Machine-learning estimates, not calculations

| Compound | Method | Remark | W_sep [J m-2] |
|---|---|---|---|
| trigonal BaMg₂Bi₂(0001) on top of trigonal HfSe₂(0001) | surrogate r2SCAN+rVV10 | - | 0.38 |
| Cmcm TiSi2(010) on Fm-3m InTe(110) | surrogate r2SCAN+rVV10 | - | 1.7 |
| α-W(110) on top of fcc Cu(100) | surrogate r2SCAN+rVV10 | - | 4.52 |
| Ta(110) on Si-ended CoSi(111) (FeSi structure) | surrogate r2SCAN+rVV10 | this method has passed no lab check, and failed one on pairs that react | 4.75 |